Learned estimates of DFT results for real and hypothetical materials:

With ML-r2SCAN+rVV10, we obtain for potassium hexabromoselenate(IV) (No. 225) an energy distance from the lowest conduction band to the next of 1.37 eV. With ML-r2SCAN+rVV10, we obtain for LaPd3 (100) (Pm-3m) grown on Nb3B4 (001) (Immm) a Φ(LaPd3) − Φ(Nb3B4) of 0.83 eV. With ML-r2SCAN+U, we obtain for MnTi(AsO4)2 (No. 1) (calculated at 300 K) an upper cut-off frequency enclosing 50% of the integrated spectral thermal conductivity κ(ω) of 60.0 1/cm. With ML-r2SCAN with spin–orbit coupling, we obtain for Mg4GeSn (No. 123) a valence-band spin-splitting coefficient α of 0.0000 eV Å. With ML-r2SCAN+rVV10, we obtain for La3YTi5Si2Sb5 (No. 5) an average volume per atom of 23.5 Å3/atom. Calculations on TaSn2MoO6 (No. 146) with ML-r2SCAN+U and HSE06 yield a maximum shear piezoelectric charge constant of 60 pC/N. Calculations on Y11Hf2Ga6Cu2Sn (No. 164) with ML-r2SCAN yield an imaginary part of the dielectric constant due to interband transitions at 1 eV of 30.4. With ML-r2SCAN, we obtain for CeAl4 (No. 139) an abs(P(E_F)) of 8.4 %.